Provenance: each value below was estimated by a machine-learned model emulating the named method, and none was calculated or measured. Some random noise has been added.

The estimated r²SCAN segregation energy (best interface site versus semiconductor bulk, negative values favour pile-up) for TiAl2 on Si(110) with an interstitial nitrogen atom at the interface (remark: an idealized interface) is -2.4 eV.
The estimated r²SCAN number for the energy of segregation (dopant at the optimal interface site minus dopant in the semiconductor) of arsenic substituting for Ge at the interface of Ge(001) with an overlayer of LaGe (remark: an idealized interface) is -1.5 eV.
This section concerns interstitial zinc at the buried interface of LaPt5-covered Ge(111) (remark: an idealized interface), whose segregation energy (dopant energy at the best interface site minus that inside the semiconductor) in estimated r²SCAN is -2.5 eV.
The interface segregation energy (lowest-energy interface site minus semiconductor bulk site) that estimated r²SCAN assigns to a single gallium atom replacing Ge at the interface of ZrC on Ge(110) (remark: an idealized interface) is -0.8 eV.
The estimated r²SCAN number for the segregation energy (minimum dopant energy over interface sites minus its energy within the semiconductor) of an extra copper atom between lattice sites where CaGe (CrB type) meets Si(110) (remark: an idealized interface) is -1.5 eV.
Estimated r²SCAN | a single tantalum interstitial at an interface site in the W (bcc)/Ge(111) stack (remark: an idealized interface) | dopant segregation energy (best interface site relative to the semiconductor interior, negative if the interface is preferred) | -3.5 eV
The estimated r²SCAN functional places the segregation energy (best interface site versus semiconductor bulk, negative values favour pile-up) for one oxygen atom in an interstitial position in the interfacial region of Mg/Si(110) (remark: an idealized interface) at about -2.3 eV.
The entry for boron substituting for Si where Sn (white tin) meets Si(111) (remark: an idealized interface) records the estimated r²SCAN energy of segregation (dopant at the optimal interface site minus dopant in the semiconductor) as -0.14 eV.
The estimated r²SCAN value of the interface segregation energy (lowest-energy interface site minus semiconductor bulk site) for substitutional arsenic on the Si site at the interface between amorphous Tb2O3 and Si(001) (remark: an idealized interface; a learned potential made the glass) is -0.12 eV.
For the interfacial segregation energy (energy at the preferred interface site, taking the semiconductor interior as zero) for one nitrogen atom in an interstitial position at the interface between Pd2Ga and Si(110) (remark: an idealized interface), the estimated r²SCAN value is -1.4 eV.
The estimated r²SCAN prediction for the segregation energy per dopant atom of substitutional tellurium at the interface that Si(001) forms with PtGe (remark: an idealized interface) is -1.4 eV.
Result for nitrogen substituting for Si placed at the Hf3Si2 (U3Si2 type)-on-Si(111) interface (remark: an idealized interface), estimated r²SCAN level, segregation energy per atom (most stable interface position minus a position inside the semiconductor): about -2.57 eV.
At the estimated r²SCAN level, the segregation energy for a substitutional tin atom placed at the GdSi2-on-Ge(111) interface (remark: an idealized interface) is about -0.35 eV.
When an interface between NiGa and Si(111) containing boron at an interstitial site (remark: an idealized interface) is treated with estimated r²SCAN, the dopant segregation energy (best interface site relative to the semiconductor interior, negative if the interface is preferred) is -3.1 eV.
In estimated r²SCAN, the interfacial dopant segregation energy associated with a single antimony atom replacing Ge at the buried interface of Zr2Ag-covered Ge(001) (remark: an idealized interface) is -1.3 eV.
